Estimates, from a fitted model

For each compound: ML-estimated Debye temperature [K]; ML-estimated modulus of rigidity [GPa]; ML-estimated melting point [K]; ML-estimated formation enthalpy [eV per atom]; ML-estimated thermal conductivity k [W/mK]
CuB2Ir2 = 320, 90, 1545, -0.23, 15
F1 Tl2 Zr1 = 160, 22, 1142, -1.1, 12
Al1 Mg2 N4 Sb1 = 620, 76, 1848, -0.8, 13
Bi3 Rh1 (Im-3) = 150, 25, 859, -0.17, 6.9
Co11 La3 Mn6 Si8 = 430, 80, 1586, -0.49, 9
Ho4Si21Ir10 = 400, 90, 1909, -0.75, 8
Pt3 Si1 Sr1 = 230, 56, 1729, -0.9, 21
Nb<sub>20.4</sub>Ru<sub>3.42</sub>Mn<sub>2.28</sub>Ge<sub>3.9</sub> (P4<sub>2</sub>/mnm) = 390, 90, 2061, -0.30, 10
In1 Mn1 Pt1 = 220, 34, 1450, -0.48, 19
Mg(CrGe)6 = 460, 75, 1306, -0.13, 2.7
Ca1.66Pr0.34CoO4 = 460, 55, 1680, -2.5, 2.6
Ca2CuTe0.96W0.04O6 = 470, 60, 1731, -2.2, 2.9
Cu1 Hf1 Rb1 Se3 (Pnma) = 190, 21, 1342, -1.3, 0.8
Cu4 In1 Sc1 (F-43m) = 350, 57, 1232, -0.29, 3.0
Mn1 Nb1 Ta1 Ti1 Zr1 = 280, 49, 1688, -0.11, 14
As3 Ni2 = 340, 56, 1090, -0.28, 21
La<sub>2.99</sub>Pr<sub>0.01</sub>Ni<sub>1.89</sub>Sn<sub>7</sub> = 250, 36, 1373, -0.69, 15
LaAl<sub>0.43</sub>Ni<sub>4.57</sub> = 370, 58, 1544, -0.31, 20
Li3 Sb1 Se4 Zn1 = 230, 16, 1021, -0.9, 1.1
Pb1.2Bi0.8Pd = 150, 20, 752, -0.24, 15
Mo5Si0.3B2.7 = 560, 160, 2534, -0.39, 27
Cr1 La1 Si3 = 370, 66, 1594, -0.54, 5.7
CuAlSe1.02O0.98 = 300, 36, 1423, -1.5, 2.3
Ge2 Lu1 Pd5 = 240, 42, 1482, -0.77, 9
Al1 Ir2 Nb1 = 330, 120, 2297, -0.73, 20
Mg3Al2Ge3O12 (Ia-3d) = 660, 90, 1906, -2.7, 4.4
Rh<sub>0.63</sub>Ge<sub>0.37</sub> = 320, 71, 1623, -0.52, 7.2
Fe<sub>0.17</sub>ZrSe<sub>1.6</sub>Mo<sub>0.4</sub> = 290, 50, 1795, -1.2, 1.7
As2 Cs2 Cu1 = 140, 8, 941, -0.49, 0.75
Ag2 Y1 = 250, 33, 1376, -0.29, 61
Bi2 Na1 = 120, 10, 697, -0.24, 23
Ir1 S1 Ti2 = 340, 79, 1982, -1.1, 8